Q: What does ML-r2SCAN give for a (001)-oriented Sr$_2$MnSO$_4$F$_4$ surface (Pmma)?
A: The ionization potential is 5.08 eV.